Estimates, from a fitted model

Columns: ML-estimated isotropic shear modulus [GPa]; ML-estimated tensile modulus [GPa]; ML-estimated formation enthalpy [eV/atom]; ML-estimated melting point [K]
SrGa5Co = 44 111 -0.36 1071
VPb2 = 26 67 0.11 958
Mo0.9S0.1OF2 = 20 48.2 -2.31 747
MgP2 = 25 68 -0.53 1277
Rb4CdP2 = 7.2 18.7 -0.44 920
Ta2SiO7 = 90 224 -3.04 1942
Cu0.2Ni0.8 = 76 202 -0.02 1521
Nd2Ge2O7 = 56 148 -2.90 1739